Estimates from a network trained on simulations for possibly hypothetical materials (not calculations).

With ML-DD-RSH-CAM, we obtain for a B_Si center in MgSiAsP in I212121 (remark: further charges may be stable) a (0/1-) defect level above the top of the valence band of 0.3 eV.
With ML-r2SCAN with HSE06's shift, we obtain for amorphous Zr70Al16La8Sr6 oxynitride with 38% N (remark: a learned potential made the glass; this method failed a lab check) an estimated Tauc bandgap Eg of 3.4 eV.